Sr(001)/Mg-terminated MgB₂(0001) interface by ML-r2SCAN+rVV10 (remark: this method failed a lab check) -> W_sep 1.20 J/m^2
Al(111) on CoSi2(111) (fluorite structure) by ML-r2SCAN+rVV10 (remark: this method failed a lab check) -> W_sep 2.47 J/m^2
Al₃Sc(111)/N-terminated ε-TaN-structured TaN(112̄1) interface by ML-r2SCAN+rVV10 (remark: this method failed a lab check) -> W_sep 2.65 J/m^2
Ru(0001) on Ta-ended Ta2AlC(0001) (211 MAX structure) by ML-r2SCAN+rVV10 (remark: this method failed a lab check) -> W_sep 6.12 J/m^2
Zn(0001)/SrMoO₄(112) interface by ML-r2SCAN+rVV10 (remark: this method failed a lab check) -> W_sep 0.46 J/m^2
Zr(0001)/HfSi(210) interface by ML-r2SCAN+rVV10 (remark: this method failed a lab check) -> W_sep 3.48 J/m^2
Rh(001)/TaN-terminated Ta₂N(112̄1) interface by ML-r2SCAN+rVV10 (remark: this method failed a lab check) -> W_sep 5.32 J/m^2
Pt(111)/Ta-terminated Ta₂N(101̄1) interface by ML-r2SCAN+rVV10 (remark: this method failed a lab check) -> W_sep 5.73 J/m^2
Re(0001)/YAlO₃(001) interface by ML-r2SCAN+rVV10 (remark: this method failed a lab check) -> W_sep 1.70 J/m^2
Os(0001) on MgO(001) (rock salt structure) by ML-r2SCAN+rVV10 (remark: this method failed a lab check) -> W_sep 0.82 J/m^2
Al(111)/Li₂O(110) interface by ML-r2SCAN+rVV10 (remark: this method failed a lab check) -> W_sep 1.08 J/m^2
W(110)/W₂C(101) interface by ML-r2SCAN+rVV10 (remark: this method failed a lab check) -> W_sep 5.05 J/m^2
Nb(110)/rock salt-structured TaN(110) interface by ML-r2SCAN+rVV10 (remark: this method failed a lab check) -> W_sep 4.41 J/m^2
Pd(001)/Ta₂C(011̄2) interface by ML-r2SCAN+rVV10 (remark: this method failed a lab check) -> W_sep 4.65 J/m^2
Ta(110)/ZnF₂(110) interface by ML-r2SCAN+rVV10 (remark: this method failed a lab check) -> W_sep 1.40 J/m^2
Ag(001)/ZrSi(210) interface by ML-r2SCAN+rVV10 (remark: this method failed a lab check) -> W_sep 2.10 J/m^2
Ru(0001)/V-terminated VB₂(0001) interface by ML-r2SCAN+rVV10 (remark: this method failed a lab check) -> W_sep 6.05 J/m^2
Fe(110)/BaWO₄(101) interface by ML-r2SCAN+rVV10 (remark: this method failed a lab check) -> W_sep 0.66 J/m^2
Al₃Sc(111)/Ta₂Si(101) interface by ML-r2SCAN+rVV10 (remark: this method failed a lab check) -> W_sep 3.31 J/m^2
CuZn(110)/ReO₃(110) interface by ML-r2SCAN+rVV10 (remark: this method failed a lab check) -> W_sep 0.83 J/m^2
Ca(111)/Si₂N₂O(010) interface by ML-r2SCAN+rVV10 (remark: this method failed a lab check) -> W_sep 2.56 J/m^2
Ta(110) on SnO2(101) (rutile structure) by ML-r2SCAN+rVV10 (remark: this method failed a lab check) -> W_sep 4.58 J/m^2
V(110) on LaAlO3(10−10) (rhombohedral perovskite structure) by ML-r2SCAN+rVV10 (remark: this method failed a lab check) -> W_sep 2.11 J/m^2
Ir(001)/YSi(111) interface by ML-r2SCAN+rVV10 (remark: this method failed a lab check) -> W_sep 4.53 J/m^2